{"formula": "non-crystalline AlYOxNy (Al:Y = 76:24, O:N = 79:21)", "xc": "ML-r2SCAN with HSE06's shift", "remark": "a learned potential made the glass; this method failed a lab check", "estimated optical band gap (Tauc) [eV]": 4.66}
{"formula": "non-crystalline Ga10Sn13Te77", "xc": "ML-r2SCAN with HSE06's shift", "remark": "a learned potential made the glass; this method failed a lab check", "estimated optical band gap (Tauc) [eV]": 0.41}
{"formula": "amorphous Ge45Sb23Se9Hf23", "xc": "ML-r2SCAN with HSE06's shift", "remark": "a learned potential made the glass; this method failed a lab check", "estimated optical band gap (Tauc) [eV]": 1.05}
{"formula": "non-crystalline Si0.66Sr0.34O1.66", "xc": "ML-r2SCAN with HSE06's shift", "remark": "a learned potential made the glass; this method failed a lab check", "estimated optical band gap (Tauc) [eV]": 6.23}